Estimates for ideal, clean interfaces

When tetragonal YSi2(101) on a Sc5Ge3(10-10) substrate is calculated with ML-r2SCAN+rVV10, the separation work is 2.5 J/m^2.

When Fm-3m Ag(100) on I-42d AgInTe2(001) is calculated with ML-r2SCAN+rVV10 (remark: this method failed a lab check: work of separation), the separation work is 1.4 J/m^2.

We ran ML-r2SCAN+rVV10 on In(110) on a RbTmO2(10-11) substrate (remark: this method failed a lab check: work of separation) and found that its separation work is 0.4 J/m^2.

We ran ML-r2SCAN+rVV10 on TmAu(100) on a HfGe2(010) substrate and found that its separation work is 3.1 J/m^2.